{"formula": "orthorhombic Rb3In2Sb3", "sg": "Cmcm, #63", "xc": "ML-DFT-HSE06", "predicted band gap [eV]": 0.50}
{"formula": "tetragonal Ac2Y3O4F7", "sg": "P4/nmm, #129", "xc": "ML-GW (G₀W₀@r2SCAN)", "predicted band gap [eV]": 7.28}
{"formula": "triclinic Ca2MoN3", "sg": "P-1, #2", "xc": "ML-DFT-HSE06", "predicted band gap [eV]": 1.81}
{"formula": "Be3GaAlO6", "sg": "P-1", "xc": "ML-DFT-HSE06", "predicted band gap [eV]": 6.86}
{"formula": "orthorhombic KCuNpSe2S", "sg": "Cmcm, #63", "xc": "ML-DFT-HSE06", "predicted band gap [eV]": 1.72}
{"formula": "orthorhombic Li5InH8", "sg": "Cmmm, #65", "xc": "ML-DFT-HSE06", "predicted band gap [eV]": 3.81}
{"formula": "Ac7YS2O10", "sg": "C2/c", "xc": "ML-DFT-HSE06", "predicted band gap [eV]": 4.10}
{"formula": "Gd15Cu16SbO48", "sg": "Cm", "xc": "ML-DFT-HSE06", "predicted band gap [eV]": 1.64}